Neural-network predictions for real and hypothetical materials

trigonal Sc2C (0001) on orthorhombic Sr2PdO3 (001) / ML-r²SCAN+rVV10 with HSE06 band edges (remark: this method failed a lab check) / hole barrier: 1.47 eV
Im-3m Nb(100) on Fm-3m BaO(100) / ML-r²SCAN+rVV10 with HSE06 band edges (remark: this method failed a lab check) / hole barrier: 3.16 eV
P63/mmc Ti3AlC2(0001) on Pca21 ZrO2(210) / ML-r²SCAN+rVV10 with HSE06 band edges (remark: this method failed a lab check) / hole barrier: 4.67 eV
cubic Mo (110) on cubic BaSe (100) / ML-r²SCAN+rVV10 with HSE06 band edges (remark: this method failed a lab check) / hole barrier: 2.48 eV
Pm-3m SrMg(111) on Pm-3m CsPbF3(100) / ML-r²SCAN+rVV10 with HSE06 band edges (remark: this method failed a lab check) / hole barrier: 2.27 eV
cubic ScAs (100) on tetragonal ThSiO4 (110) / ML-r²SCAN+rVV10 with HSE06 band edges (remark: this method failed a lab check) / hole barrier: 4.72 eV
tetragonal Mo2N (001) on cubic SnF3 (100) / ML-r²SCAN+rVV10 with HSE06 band edges (remark: this method failed a lab check) / hole barrier: 2.96 eV
tetragonal Ni3P (100) on trigonal HfS2 (0001) / ML-r²SCAN+rVV10 with HSE06 band edges (remark: this method failed a lab check) / hole barrier: 1.50 eV